ML-r2SCAN+rVV10 predicts that Fd-3m Lu2Sn2O7(110) on P42/mnm GeO2(100) (remark: this method failed a lab check) has a work of separation of 0.87 J/m².

ML-r2SCAN+rVV10 gives Fm-3m SnF3(110) on P63/m Si3N4(10-10) (remark: this method failed a lab check) a work of separation of 1.82 J/m².

ML-r2SCAN+rVV10 predicts that Pa3̄ FeS₂(100) with a Fm3̄m NaF(100) overlayer (remark: this method failed a lab check) has a work of separation of 0.32 J/m².

ML-r2SCAN+rVV10 gives Fm3̄m SrO(100) with a Fm3̄m KF(100) overlayer, fit 2 (remark: this method failed a lab check) a work of separation of 0.34 J/m².

ML-r2SCAN+rVV10 predicts that Imma BaAg₂(011) with a Pm3̄n Cr₃Si(110) overlayer (remark: this method failed a lab check) has a work of separation of 2.13 J/m².

ML-r2SCAN+rVV10 predicts that P2₁/c As₂Se₃(010) with a Fm3̄m RbI(100) overlayer (remark: this method failed a lab check) has a work of separation of 0.22 J/m².

ML-r2SCAN+rVV10 gives P63/mmc Zr(0001) on R-3m MoB2(10-14) (remark: this method failed a lab check) a work of separation of 4.62 J/m².

ML-r2SCAN+rVV10 gives I4/mcm Zr2Ni(110) on Pm-3m Ni3Si(110), fit 3 (remark: this method failed a lab check) a work of separation of 5.49 J/m².

ML-r2SCAN+rVV10 gives Pcca BiGaO₃(010) with a P6₃/mmc MoS₂(0001) overlayer, fit 2 (remark: this method failed a lab check) a work of separation of 0.21 J/m².

ML-r2SCAN+rVV10 predicts that P3₂21 SiO₂(101̄0) with an I4₁/amd Mo₂N(101) overlayer (remark: this method failed a lab check) has a work of separation of 3.42 J/m².

ML-r2SCAN+rVV10 gives Pnma Sn₂S₃(001) with a Fm3̄m Ir(111) overlayer (remark: this method failed a lab check) a work of separation of 1.67 J/m².

ML-r2SCAN+rVV10 predicts that Pm-3n V3Sb(111) on Cmcm BaPd(010) (remark: this method failed a lab check) has a work of separation of 1.81 J/m².